Machine-learning estimates for possibly hypothetical materials (not first-principles results):

With ML-DFT-r2SCAN, we obtain for hexagonal Ti6CoSi2 (P-62m) a reflectivity (450 nm) of 50.3 %. With ML-DFT-r2SCAN, we obtain for monoclinic La8AgRu16Pt4Au3 (Cm) a reflectivity (450 nm) of 55.7 %. With ML-DFT-r2SCAN, we obtain for hexagonal Zr4AuSbC2 (P-6m2) a reflectivity (450 nm) of 43.0 %. Calculations on orthorhombic Cu3PtAu4 (Immm) with ML-DFT-r2SCAN yield a reflectivity (450 nm) of 55.0 %. Calculations on orthorhombic Ca3Ag2 (Immm) with ML-DFT-r2SCAN yield a reflectivity (450 nm) of 66.2 %. Calculations on Ni2Sn3BiRh2 (Pba2) with ML-DFT-r2SCAN yield a reflectivity (450 nm) of 48.7 %. With ML-DFT-r2SCAN, we obtain for monoclinic LaPd9Cu3 (C2/m) a reflectivity (450 nm) of 53.0 %. Calculations on cubic LaNi4Sb12 (P-43m) with ML-DFT-r2SCAN yield a reflectivity (450 nm) of 58.4 %. With ML-DFT-r2SCAN, we obtain for hexagonal Y7Ti2Ni6Sn3N7 (P6_3mc) a reflectivity (450 nm) of 40.7 %. With ML-DFT-r2SCAN, we obtain for tetragonal Si2Co2RhIrFe2 (P-4m2) a reflectivity (450 nm) of 50.4 %. With ML-DFT-r2SCAN, we obtain for cubic Si2MnAl (Fm-3m) a reflectivity (450 nm) of 51.9 %. With ML-DFT-r2SCAN, we obtain for trigonal CaMg5ZnAu2 (P321) a reflectivity (450 nm) of 75.2 %.